Estimated by a model fitted to DFT

hexagonal AlB2 (0001) on an orthorhombic LaInO3 (110) substrate by estimated r2SCAN+rVV10 (remark: this method failed a lab check: work of separation) → W_sep 1.53 J/m²
Cmcm TaB(111) on Fm-3m CoSi2(111) by estimated r2SCAN+rVV10 → W_sep 3.51 J/m²
orthorhombic Ni2Ge (100) on a body-centered tetragonal In (110) substrate by estimated r2SCAN+rVV10 → W_sep 2.03 J/m²
cubic La (100) on a hexagonal ScB2 (0001) substrate by estimated r2SCAN+rVV10 → W_sep 4.32 J/m²
hexagonal NbAu2 (10-10) on a hexagonal Sc5Ge3 (0001) substrate by estimated r2SCAN+rVV10 → W_sep 3.52 J/m²
rhombohedral Ni3C (11-23) on a cubic GaN (110) substrate by estimated r2SCAN+rVV10 (remark: this method failed a lab check: work of separation) → W_sep 2.74 J/m²
Cmcm HfSi2(010) on I-42d AgInSe2(101) by estimated r2SCAN+rVV10 (remark: this method failed a lab check: work of separation) → W_sep 1.83 J/m²
Fm-3m VH2(110) on P3221 SiO2(01-11) by estimated r2SCAN+rVV10 (remark: this method failed a lab check: work of separation) → W_sep 1.64 J/m²
hexagonal Nb3Te4 (10-10) on a hexagonal YB2 (10-10) substrate by estimated r2SCAN+rVV10 → W_sep 2.62 J/m²
Im-3m V(110) on P4/nmm CaHI(001) by estimated r2SCAN+rVV10 (remark: this method failed a lab check: work of separation) → W_sep 0.43 J/m²
Pnma HfSi(210) on P63/mcm Nb5N6(10-10) by estimated r2SCAN+rVV10 → W_sep 3.32 J/m²
Pm-3m ScAl3(110) on Pm-3m LaZn(100) by estimated r2SCAN+rVV10 → W_sep 2.38 J/m²
orthorhombic Ag3Sn (100) on an orthorhombic CaTi2O4 (010) substrate by estimated r2SCAN+rVV10 → W_sep 1.63 J/m²
Pm-3m HoHg(111) on P63/mmc Ti2AlN(0001) by estimated r2SCAN+rVV10 → W_sep 3.16 J/m²
tetragonal SmSF (001) on a hexagonal MoSe2 (0001) substrate by estimated r2SCAN+rVV10 → W_sep 0.29 J/m²
cubic C (110) on a rhombohedral BaTiF6 (01-12) substrate by estimated r2SCAN+rVV10 → W_sep 0.4 J/m²
monoclinic CuAl (10-1) on a rhombohedral BiAlO3 (11-20) substrate by estimated r2SCAN+rVV10 (remark: this method failed a lab check: work of separation) → W_sep 2.07 J/m²
trigonal La2O3 (0001) on a tetragonal CaO2 (001) substrate by estimated r2SCAN+rVV10 → W_sep 0.73 J/m²
CuZn (110) in contact with TiN (110) (rock salt structure) by estimated r2SCAN+rVV10 (remark: this method has passed no lab check, and failed one on pairs that react) → W_sep 2.82 J/m²
cubic Mo3Ge (100) on a MAX-phase Zr2InN (10-10) substrate by estimated r2SCAN+rVV10 → W_sep 2.64 J/m²
cubic LiZn (111) on an orthorhombic Cd2GeAs4 (100) substrate by estimated r2SCAN+rVV10 (remark: this method failed a lab check: work of separation) → W_sep 1.22 J/m²
P-43n Ag3PO4(100) on F-43m ZnTe(100) by estimated r2SCAN+rVV10 → W_sep 1.1 J/m²
I4/mmm NbPd3(112) on P6/mmm LaZn5(0001) by estimated r2SCAN+rVV10 → W_sep 3.5 J/m²
Chevrel-phase Mo3Te4 (10-11) on a cubic C (100) substrate by estimated r2SCAN+rVV10 (remark: this method failed a lab check: work of separation) → W_sep 1.17 J/m²
fcc Rh (111) on a cubic YNiBi (100) substrate by estimated r2SCAN+rVV10 (remark: this method failed a lab check: work of separation) → W_sep 2.96 J/m²
monoclinic Zn2V2O7 (110) on a tetragonal LaCuOSe (101) substrate by estimated r2SCAN+rVV10 → W_sep 0.83 J/m²
hexagonal NbSi2 (10-10) on an orthorhombic LaInO3 (001) substrate by estimated r2SCAN+rVV10 (remark: this method failed a lab check: work of separation) → W_sep 2.37 J/m²
trigonal SrMg2As2 (0001) on an orthorhombic Sb2S3 (100) substrate by estimated r2SCAN+rVV10 → W_sep 0.42 J/m²
I41/a SrMoO4(112) on Immm Sr2PdO3(001) by estimated r2SCAN+rVV10 → W_sep 0.76 J/m²
cubic RuAl (110) on a cubic Pd16S7 (110) substrate by estimated r2SCAN+rVV10 → W_sep 3.29 J/m²
hexagonal WC (10-11) on a hexagonal LaSeF (10-12) substrate by estimated r2SCAN+rVV10 (remark: this method failed a lab check: work of separation) → W_sep 2.09 J/m²
Ir (111) in contact with VC (001) (rock salt structure) by estimated r2SCAN+rVV10 (remark: this method has passed no lab check, and failed one on pairs that react) → W_sep 3.09 J/m²